Calculated results with some random noise added

| compound | case | method | remark | trap level Et − Ev (3-/2-) [eV] |
|---|---|---|---|---|
| corundum (alumina) | complex of C on the Al site and a vacant Al site | approximate HSE06 | C_Al–v_Al(-3) may not be converged | 5.97 |